According to ML-r2SCAN, Al₃Ga₂PdW₃ in Cmcm has a plasma frequency ω_p of 3.11 eV.
At the ML-r2SCAN, from the Fermi surface level, Hf₂Co₃Al in P6₃/mmc shows a mean plasma energy ħω_p of 2.50 eV.
At the ML-r2SCAN level, SrTi₃Sb₄ in P6₃/mmc shows a plasma frequency ω_p of 2.29 eV.
At the ML-r2SCAN level, Sr2YGa2GeRu in C2/m shows a plasma frequency ω_p of 2.49 eV.
According to ML-r2SCAN, SrLa₃GaIr₃ in Pmm2 has a plasma frequency ω_p of 2.64 eV.
At the ML-r2SCAN level, LaAg5Cd7 in Imm2 shows a plasma frequency ω_p of 4.27 eV.
At the ML-r2SCAN level, CaCuGe₃ in Pm3̄n shows a plasma frequency ω_p of 5.14 eV.
At the ML-r2SCAN level, AuInGa in P42/mmc shows a plasma frequency ω_p of 7.44 eV.
At the ML-r2SCAN level, Hf3MnRh2 in P4/mmm shows a plasma frequency ω_p of 4.36 eV.
According to ML-r2SCAN, PdIrAs in Amm2 has a plasma frequency ω_p of 3.05 eV.
According to ML-r2SCAN, TiLa in Pmma has a plasma frequency ω_p of 2.78 eV.
At the ML-r2SCAN level, Y2SeZn3Ge4 in P-4m2 shows a plasma frequency ω_p of 4.78 eV.